Estimated by a model fitted to DFT

surrogate HSE06 predicts that migration of interstitial Fe in LiTaO3 [R3c] (rhombohedral, charge +3) has an energy barrier for diffusion (excluding formation) of 2.17 eV. ML-predicted HSE06 gives Mn in interstitial configuration [+2] in HfO2 [Pca21] (polar orthorhombic) a migration barrier of 2.74 eV. estimated r2SCAN predicts that interstitial C atoms [+4] in cuprite Cu2O has an energy barrier for diffusion (excluding formation) of 1.17 eV. surrogate r2SCAN gives interstitial Cu diffusion in SiC [P63mc] (4H, charge +2) a rate-limiting migration barrier of 1.76 eV. surrogate r2SCAN gives the +2 state of mobile interstitial Nb in ZrSiO4 [I41/amd] (zircon-type) a migration enthalpy of 0.55 eV. estimated r2SCAN gives mobile interstitial S with charge +4 in rutile SnO2 a diffusion barrier of 1.59 eV. ML-r2SCAN predicts that Ti-site Br with an adjacent Ti vacancy in TiN [Fm-3m] (rock-salt) has a long-range migration barrier of 3.8 eV. surrogate r2SCAN predicts that vacancy-mediated F diffusion in Co [P63/mmc] (hcp, on Co's site, paired with a vacancy of Co) has a migration barrier of 0.72 eV. ML-estimated r2SCAN gives As atom at an interstitial site with charge +3 in zinc-blende ZnSe a migration barrier of 0.98 eV. ML-r2SCAN predicts that Ti_int(+2) in BeO [P63mc] (wurtzite) has an activation energy for migration of 1.51 eV. surrogate r2SCAN predicts that diffusing Cl interstitials [-1] in Ge (diamond-cubic) has a migration barrier of 1.23 eV. ML-predicted HSE06 gives La migration by the interstitial mechanism in WS2 [P63/mmc] (bulk 2H, charge +3) a kinetic barrier to long-range diffusion of 1.5 eV. surrogate r2SCAN predicts that interstitial Co in the +1 charge state in zinc-blende ZnTe has a hopping barrier for long-range diffusion of 0.54 eV. surrogate r2SCAN gives Zn on the Zr site paired with a Zr vacancy [-6] in ZrO2 [P42/nmc] (tetragonal) an activation energy for migration of 2.56 eV. ML-estimated HSE06 predicts that P hopping via vacancies in MgO [Fm-3m] (rock-salt, on O's site, paired with a vacancy of O, charge -1) has a diffusion barrier of 4.98 eV. estimated r2SCAN predicts that S migration by the vacancy mechanism in Sc2O3 [Ia-3] (bixbyite, on O's site, paired with a vacancy of O, charge 0) has a migration barrier of 3.13 eV.